BaTiO$_{3}$/BaZrO$_{3}$ heterostructure, pseudomorphic on KNbO$_{3}$(001) by an ML model of a dielectric-dependent hybrid + SOC (remark: this method failed a lab check) -> conduction band offset E$_{c}$(BaZrO$_{3}$) − E$_{c}$(BaTiO$_{3}$) 1.44 eV
Ba2LaAuF8 (I4/mmm), (112) surface by ML-r²SCAN -> IP 5.40 eV